Neural-network predictions for known or invented materials

formula & theory & Gibbs free energy of grain boundary segregation [eV] \\
\hline
Mn-doped Ni at 700 K & ML-r²SCAN & -0.21 \\